According to ML-r2SCAN meta-GGA, Nb2Mn3Co in R-3m has an incompressibility of 145 GPa.

According to ML-r2SCAN meta-GGA, TiAlV12Si6C3 in #160 has an incompressibility of 207 GPa.

According to ML-r2SCAN meta-GGA, TaZn3Sn8 in #156 has an incompressibility of 57 GPa.

At the ML-r2SCAN meta-GGA level, Na4SeS in #123 shows an incompressibility of 27.9 GPa.

At the ML-r2SCAN meta-GGA level, ScTiAl2Si2N6 in P-1 shows an incompressibility of 212 GPa.

At the ML-r2SCAN+rVV10 level, AgPtSe4 in #74 shows an incompressibility of 54 GPa.

According to ML-r2SCAN meta-GGA, Mg2Rh6N in #225 has an incompressibility of 205 GPa.

At the ML-r2SCAN meta-GGA level, Zn2SiTeO6 in #146 shows an incompressibility of 132 GPa.

According to ML-r2SCAN meta-GGA, BaSrZrTiN4 in #2 has an incompressibility of 96 GPa.

According to ML-r2SCAN meta-GGA, SrBi2B4O10 in #2 has an incompressibility of 60 GPa.

According to ML-r2SCAN meta-GGA, GaIrO4 in #88 has an incompressibility of 217 GPa.

At the ML-r2SCAN meta-GGA level, CuAg3Au2 in Pmma shows an incompressibility of 127 GPa.

According to ML-DFT (PBEsol), Al5Fe11Si2 in #166 has an incompressibility of 192 GPa.

At the ML-r2SCAN meta-GGA level, Cu9Ga2Be in #164 shows an incompressibility of 151 GPa.

At the ML-r2SCAN+U level, NaNbFePO7 in P21/c shows an incompressibility of 106 GPa.

According to ML-r2SCAN meta-GGA, Sc3Ni8Zn3Cr2 in #221 has an incompressibility of 142 GPa.